A fitted model's guesses for possibly hypothetical materials.

rhombohedral NaAg$_3$Al$_4$Se$_8$ (R-3m); ML-hybrid DFT (HSE06); predicted band gap 0.94 eV
rhombohedral Bi$_2$TeS$_2$ (R3m); ML-HSE06+D3; predicted band gap 1.08 eV